Surrogate-model predictions

orthorhombic LaOS(201) on top of cubic strontium sulfide (100) by estimated r²SCAN+rVV10 => interfacial work of separation 0.7 J/m^2
orthorhombic IrGe(011) on top of hexagonal lanthanum fluoride selenide (0001) by estimated r²SCAN+rVV10 (remark: this method failed a lab check: work of separation) => interfacial work of separation 0.8 J/m^2
orthorhombic CaTi2O4(010) on top of tetragonal tantalum phosphide (101) by estimated r²SCAN+rVV10 => interfacial work of separation 2 J/m^2
iridium(111) bonded to dimolybdenum carbide (101) by estimated r²SCAN+rVV10 (remark: this method has passed no lab check, and failed one on pairs that react) => interfacial work of separation 4.5 J/m^2
cubic zirconium nitride (100) on top of tetragonal TaRu(111) by estimated r²SCAN+rVV10 => interfacial work of separation 3 J/m^2
orthorhombic zirconium digermanide (010) on top of rhombohedral boron subphosphide (10-11) by estimated r²SCAN+rVV10 (remark: this method failed a lab check: work of separation) => interfacial work of separation 3 J/m^2
Sn(100) on MoN(10−11) (δ-MoN structure) by estimated r²SCAN+rVV10 (remark: this method has passed no lab check, and failed one on pairs that react) => interfacial work of separation 1.9 J/m^2
cubic HoTl(100) on top of cubic gallium antimonide (100) by estimated r²SCAN+rVV10 (remark: this method failed a lab check: work of separation) => interfacial work of separation 2.3 J/m^2
cubic scandium trialuminide (111) on top of NaCl-type thorium monophosphide (100) by estimated r²SCAN+rVV10 => interfacial work of separation 1.5 J/m^2
B2 thorium monotelluride (110) on top of monoclinic Hf2Te(001) by estimated r²SCAN+rVV10 => interfacial work of separation 1.4 J/m^2
hexagonal magnesium(0001) on top of B2 TmTl(111) by estimated r²SCAN+rVV10 => interfacial work of separation 1.5 J/m^2
CaF2-type nickel disilicide (111) on top of rhombohedral gallium oxide (0001) by estimated r²SCAN+rVV10 (remark: this method failed a lab check: work of separation) => interfacial work of separation 1.2 J/m^2
tetragonal Hf2Ge(211) on top of cubic LaMg2(110) by estimated r²SCAN+rVV10 => interfacial work of separation 2.2 J/m^2
Im-3m W(111) on R-3m Sb(0001) by estimated r²SCAN+rVV10 => interfacial work of separation 2.9 J/m^2
hexagonal cadmium(0001) on top of rhombohedral Ca2PI(0001) by estimated r²SCAN+rVV10 (remark: this method failed a lab check: work of separation) => interfacial work of separation 0.2 J/m^2
I41/amd WB(001) on I4/mcm KInTe2(211) by estimated r²SCAN+rVV10 (remark: this method failed a lab check: work of separation) => interfacial work of separation 0.9 J/m^2
cubic LuPd(111) on top of tetragonal TiGa3(101) by estimated r²SCAN+rVV10 => interfacial work of separation 2.8 J/m^2
palladium(001) bonded to Ta-terminated tungsten carbide-type tantalum nitride (10−11) by estimated r²SCAN+rVV10 (remark: this method has passed no lab check, and failed one on pairs that react) => interfacial work of separation 5.1 J/m^2
Pnnm CaBr2(110) on F-43m ScPtSb(110) by estimated r²SCAN+rVV10 => interfacial work of separation 0.6 J/m^2
tetragonal tin(IV) fluoride (001) on top of cubic calcium selenide (100) by estimated r²SCAN+rVV10 => interfacial work of separation 0.5 J/m^2
Pnnm CrB4(001) on P63/mmc Zr(0001) by estimated r²SCAN+rVV10 => interfacial work of separation 4.2 J/m^2
cubic copper(I) iodide (110) on top of monoclinic arsenic telluride (201) by estimated r²SCAN+rVV10 => interfacial work of separation 0.2 J/m^2
Pm-3m MgAg(111) on P63/mcm Y5Si3(0001) by estimated r²SCAN+rVV10 => interfacial work of separation 2.5 J/m^2
Pmmn Cu3Ge(100) on Pm-3m NiAl(111) by estimated r²SCAN+rVV10 => interfacial work of separation 3.1 J/m^2
tetragonal magnesium fluoride (101) on top of trigonal BaMg2As2(10-11) by estimated r²SCAN+rVV10 => interfacial work of separation 0.6 J/m^2
cubic barium oxide (100) on top of tetragonal barium titanate (110) by estimated r²SCAN+rVV10 => interfacial work of separation 0.6 J/m^2
P41212 Ti5Si4(101) on Pnnm RuSb2(101) by estimated r²SCAN+rVV10 (remark: this method failed a lab check: work of separation) => interfacial work of separation 2.8 J/m^2
orthorhombic platinum monogermanide (101) on top of cubic germanium telluride (111) by estimated r²SCAN+rVV10 (remark: this method failed a lab check: work of separation) => interfacial work of separation 1.3 J/m^2
tetragonal pentamolybdenum trisilicide (100) on top of tetragonal Sr4As2O(001) by estimated r²SCAN+rVV10 (remark: this method failed a lab check: work of separation) => interfacial work of separation 1.6 J/m^2
orthorhombic disilicon dinitride oxide (100) on top of monoclinic Ga4GeO8(001) by estimated r²SCAN+rVV10 => interfacial work of separation 2.1 J/m^2
CuAu(101) bonded to Nb-terminated Nb2AlC(0001) by estimated r²SCAN+rVV10 (remark: this method has passed no lab check, and failed one on pairs that react) => interfacial work of separation 4 J/m^2
Cu3Au-type NbIr3(111) on top of rhombohedral MgB9N(0001) by estimated r²SCAN+rVV10 (remark: this method failed a lab check: work of separation) => interfacial work of separation 5.5 J/m^2